1. GaBO3 (C2/m, monoclinic): ML-DFT-r2SCAN phonon cutoff frequency 1361 cm-1